Machine-learning estimates, not calculations

film of cubic HfRu(111) on tetragonal Sr2ZnN2(001) by estimated r²SCAN+rVV10 (remark: this method failed a lab check: work of separation) → work of interfacial separation 2.21 J m⁻²
film of monoclinic Ti8Se3(001) on rhombohedral RbDyO2(10-14) by estimated r²SCAN+rVV10 (remark: this method failed a lab check: work of separation) → work of interfacial separation 1.37 J m⁻²
film of trigonal TiTe2(0001) on cubic LaB6(111) by estimated r²SCAN+rVV10 → work of interfacial separation 0.55 J m⁻²
film of cubic K2SiF6(110) on tetragonal LaOF(100) by estimated r²SCAN+rVV10 → work of interfacial separation 0.55 J m⁻²
film of cubic MgPd(100) on tetragonal LaOBr(001) by estimated r²SCAN+rVV10 (remark: this method failed a lab check: work of separation) → work of interfacial separation 0.52 J m⁻²
P-62m Pd2Si(0001) on R-3m CsICl2(01-12) by estimated r²SCAN+rVV10 (remark: this method failed a lab check: work of separation) → work of interfacial separation 0.54 J m⁻²
Fm-3m Rh2P(111) on Fm-3m YN(100) by estimated r²SCAN+rVV10 (remark: this method failed a lab check: work of separation) → work of interfacial separation 1.94 J m⁻²
film of hexagonal Ho(10-10) on orthorhombic TaB(001) by estimated r²SCAN+rVV10 → work of interfacial separation 3.53 J m⁻²
film of cubic RbF(100) on orthorhombic SrHfO3(001) by estimated r²SCAN+rVV10 → work of interfacial separation 0.49 J m⁻²
film of TaN(11-20) [P-6m2] on tetragonal Pa(110) by estimated r²SCAN+rVV10 → work of interfacial separation 4.56 J m⁻²
Ir(111) on top of TaC(110) by estimated r²SCAN+rVV10 (remark: this method has passed no lab check, and failed one on pairs that react) → work of separation (WoS) 5.15 J m⁻²
film of cubic TiW(110) [bcc (110)] on tetragonal Zr5Te4(100) by estimated r²SCAN+rVV10 → work of interfacial separation 1.74 J m⁻²
film of cubic TiN(100) on tetragonal Sr2Nb5O9(001) by estimated r²SCAN+rVV10 → work of interfacial separation 2.35 J m⁻²
P-6m2 WC(11-20) on Cmcm ZrSi(001) by estimated r²SCAN+rVV10 → work of interfacial separation 4.46 J m⁻²
film of orthorhombic Ba2ZnSb2(010) on tetragonal Ba3SiO5(001) by estimated r²SCAN+rVV10 → work of interfacial separation 0.87 J m⁻²
film of hexagonal YSi2(11-20) on tetragonal BaTe2(112) by estimated r²SCAN+rVV10 (remark: this method failed a lab check: work of separation) → work of interfacial separation 0.85 J m⁻²
film of cubic Nb3Au(100) on hexagonal MnAs(10-10) by estimated r²SCAN+rVV10 → work of interfacial separation 2.78 J m⁻²
film of rhombohedral SnSb2Te4(0001) on cubic AlP(111)B by estimated r²SCAN+rVV10 → work of interfacial separation 0.52 J m⁻²
Ta(110) on Mo2C(111) (ζ-Fe2N structure) by estimated r²SCAN+rVV10 (remark: this method has passed no lab check, and failed one on pairs that react) → work of separation (WoS) 4.46 J m⁻²
film of cubic ScSb(100) on orthorhombic PdSi(101) by estimated r²SCAN+rVV10 → work of interfacial separation 1.69 J m⁻²
film of orthorhombic ScSi(010) on rhombohedral Y6WO12(11-20) by estimated r²SCAN+rVV10 (remark: this method failed a lab check: work of separation) → work of interfacial separation 1.15 J m⁻²
film of orthorhombic NiB(010) on orthorhombic CuSe2(101) by estimated r²SCAN+rVV10 → work of interfacial separation 1.25 J m⁻²
film of tetragonal CuGaSe2(110) on tetragonal HgCdTe2(100) [zincblende (110)] by estimated r²SCAN+rVV10 → work of interfacial separation 0.27 J m⁻²
film of cubic RhSi(110) on cubic RbBr(100) by estimated r²SCAN+rVV10 (remark: this method failed a lab check: work of separation) → work of interfacial separation 0.31 J m⁻²